Surrogate-model predictions

## Pbcn V2C(110) on Pnnm OsP2(010)
ML-predicted r2SCAN+rVV10 results
remark: this method failed a lab check: work of separation
separation work: 4.45 J m-2

## PbTiO₃(100) (P4mm) covered by AlAs(100) (F4̄3m)
ML-predicted r2SCAN+rVV10 results
separation work: 1.78 J m-2

## Co₂FeGa(100) (Fm3̄m) covered by Ru₂B₃(101̄2) (P6₃/mmc)
ML-predicted r2SCAN+rVV10 results
separation work: 4.69 J m-2

## Os(0001) on Y2SiO5(001) (X2 oxyorthosilicate structure)
ML-predicted r2SCAN+rVV10 results
remark: this method failed a lab check: a work of adhesion's change between two substrates
ideal work of separation (W_sep): 1.13 J m-2

## ZnGeP₂(110) (I4̄2d) covered by Pt₃Si(101̄) (C2/m)
ML-predicted r2SCAN+rVV10 results
remark: this method failed a lab check: work of separation
separation work: 2.07 J m-2

## IrAs₃(100) (Im3̄) covered by Ba₂Nb₅O₉(001) (P4/mmm)
ML-predicted r2SCAN+rVV10 results
remark: this method failed a lab check: work of separation
separation work: 1.35 J m-2

## Pm-3m PrCd(110) on P6/mmm NbB2(0001)
ML-predicted r2SCAN+rVV10 results
separation work: 3.31 J m-2

## Y₂BiO₂(103) (I4/mmm) covered by MnPt(110) (P4/mmm)
ML-predicted r2SCAN+rVV10 results
separation work: 1.8 J m-2